Estimated by a model fitted to DFT

When the vacancy–gallium complex (VBe–GaBe) in wurtzite beryllium oxide (P6_3mc) is calculated with surrogate HSE, the E_bind (positive = bound) for (Ga_Be-V_Be)^1- formed from Ga_Be^1+ + V_Be^2- is 1.55 eV.

We ran ML-HSE on As on Sn's site next to Cl on O's site in rutile SnO2 (P42/mnm) and found that its E_bind (positive = bound) for EF = Ev + Eg/2 is -0.17 eV.

When the beryllium–arsenic complex (Be_i–As_O) in α-quartz germanium dioxide is calculated with estimated HSE, the E_bind (positive = bound) for (As_O-Be_i)^4+ formed from As_O^2+ + Be_i^2+ is -1.38 eV.

When the fluorine–oxygen complex (F_i–O_Se) in zinc-blende ZnSe (F-43m) is calculated with estimated HSE, the E_bind (positive = bound) for (O_Se-F_i)^1- formed from O_Se^0 + F_i^1- is 0.39 eV.

We ran ML-predicted HSE on the vacancy–phosphorus complex (VZr–PZr) in monoclinic zirconia and found that its E_bind (positive = bound) for (P_Zr-V_Zr)^1+ formed from P_Zr^1+ + V_Zr^0 is 0.84 eV.

When Hf on Ga's site next to a vacancy of As in zinc-blende GaAs (F-43m) is calculated with ML-estimated HSE, the E_bind (positive = bound) for neutral pair from neutral constituents is 1.59 eV.

We ran ML-HSE on Cl on S's site next to a vacancy of W in 2H-WS2 (P63/mmc) and found that its E_bind (positive = bound) for EF = Ev + Eg/2 is 2.23 eV.

When the tungsten–magnesium complex (WTi–MgTi) in anatase titanium dioxide (I4_1/amd) is calculated with ML-estimated HSE, the E_bind (positive = bound) for Fermi level at the host's own trapped hole's level is -0.05 eV.

We ran ML-estimated HSE on the hydrogen–selenium complex (H_i–Se_Sb) in gallium antimonide-I and found that its E_bind (positive = bound) for n-type limit, EF = Ec is 0.87 eV.

When Be on Hf's site next to interstitial H in HfSiO4 (I41/amd) is calculated with ML-predicted HSE, the E_bind (positive = bound) for neutral pair from neutral constituents is 6.52 eV.

We ran estimated HSE on Bi on C's site next to Sc on C's site in C (Fd-3m) and found that its E_bind (positive = bound) for neutral pair from neutral constituents is 4.24 eV.

When the yttrium–tungsten complex (YB–WB) in boron nitride (F-43m) is calculated with ML-estimated HSE, the E_bind (positive = bound) for (W_B-Y_B)^3+ formed from W_B^3+ + Y_B^0 is 0.49 eV.

We ran ML-predicted HSE on the yttrium–sulfur complex (YSi–SO) in α-quartz silica and found that its E_bind (positive = bound) for (S_O-Y_Si)^2+ formed from S_O^1+ + Y_Si^1+ is 3.55 eV.

We ran ML-predicted HSE on the germanium–fluorine complex (GeZn–FS) in cubic zinc sulfide and found that its E_bind (positive = bound) for (F_S-Ge_Zn)^3+ formed from F_S^1+ + Ge_Zn^2+ is -0.83 eV.

We ran estimated HSE on the fluorine–beryllium complex (FP–BeIn) in zinc-blende indium phosphide (F-43m) and found that its E_bind (positive = bound) for neutral pair from neutral constituents is 1.8 eV.

When the nickel–lanthanum complex (NiAl–LaAl) in α-alumina is calculated with ML-estimated HSE, the E_bind (positive = bound) for (La_Al-Ni_Al)^0 formed from La_Al^0 + Ni_Al^0 is 0.48 eV.

We ran surrogate HSE on the rhenium–molybdenum complex (ReGa–MoGa) in β-gallium oxide and found that its E_bind (positive = bound) for (Mo_Ga-Re_Ga)^4+ formed from Mo_Ga^2+ + Re_Ga^2+ is -1.4 eV.

When the selenium–niobium complex (SeP–NbGa) in zinc-blende gallium phosphide (F-43m) is calculated with ML-predicted HSE, the E_bind (positive = bound) for neutral pair from neutral constituents is 0.95 eV.

When a vanadium interstitial neighboring a cobalt interstitial in diamond cubic silicon is calculated with ML-predicted HSE, the E_bind (positive = bound) for (Co_i-vanadium_i)^2+ formed from Co_i^1+ + vanadium_i^1+ is 0.06 eV.

We ran ML-predicted HSE on the lithium–carbon complex (Li_i–C_Si) in zinc-blende Si0.5Ge0.5 (atomically ordered alloy) and found that its E_bind (positive = bound) for (C_Si-Li_i)^1- formed from C_Si^0 + Li_i^1+ + 2 e⁻ is -0.06 eV.

We ran surrogate HSE on the tellurium–carbon complex (TeGe–CGe) in diamond-cubic germanium and found that its E_bind (positive = bound) for (C_Ge-Te_Ge)^2+ formed from C_Ge^0 + Te_Ge^2+ is -0.21 eV.

We ran ML-predicted HSE on the manganese–germanium complex (MnAl–GeAl) in w-aluminum nitride and found that its E_bind (positive = bound) for (Ge_Al-Mn_Al)^3+ formed from Ge_Al^1+ + Mn_Al^2+ is -1.1 eV.

We ran ML-predicted HSE on the selenium–beryllium complex (SeO–BeZn) in wurtzite zinc oxide and found that its E_bind (positive = bound) for (Be_Zn-Se_O)^2+ formed from Be_Zn^0 + Se_O^2+ is 0.81 eV.

We ran estimated HSE on the silicon–cadmium complex (SiC–CdC) in 4H-silicon carbide (P6_3mc) and found that its E_bind (positive = bound) for (Cd_C-Si_C)^2- formed from Cd_C^2- + Si_C^0 is -0.11 eV.

We ran ML-estimated HSE on the lithium–tantalum complex (Li_i–Ta_In) in bixbyite indium oxide (Ia-3) and found that its E_bind (positive = bound) for neutral pair from neutral constituents is -0.64 eV.

We ran surrogate HSE on the iron–hafnium complex (Fe_i–Hf_In) in CuAu-I ordered In0.5Ga0.5As (P-4m2) (atomically ordered alloy) and found that its E_bind (positive = bound) for neutral pair from neutral constituents is 0.1 eV.

When Be on Hf's site next to P on Hf's site in monoclinic HfO2 (P21/c) is calculated with surrogate HSE, the E_bind (positive = bound) for neutral pair from neutral constituents is 3.83 eV.

When the vacancy–aluminum complex (VO–AlZr) in ordered Hf0.5Zr0.5O2 (Pc) (atomically ordered alloy) is calculated with surrogate HSE, the E_bind (positive = bound) for neutral pair from neutral constituents is 3.53 eV.

We ran ML-HSE on the phosphorus–germanium complex (PTe–GeZn) in zinc-blende ZnTe and found that its E_bind (positive = bound) for p-type limit, EF = Ev is 0.94 eV.

We ran ML-predicted HSE on the carbon–gallium complex (C_i–Ga_Y) in cubic yttrium oxide (Ia-3) and found that its E_bind (positive = bound) for (Ga_Y-C_i)^2- formed from Ga_Y^0 + C_i^2- is 1.05 eV.

We ran ML-predicted HSE on Nb on W's site next to interstitial Li in 2H-WSe2 (P63/mmc) and found that its E_bind (positive = bound) for n-type limit, EF = Ec is 0.4 eV.

We ran surrogate HSE on Zn on Ca's site next to a vacancy of Ca in CaF2 (Fm-3m) and found that its E_bind (positive = bound) for neutral pair from neutral constituents is 0.72 eV.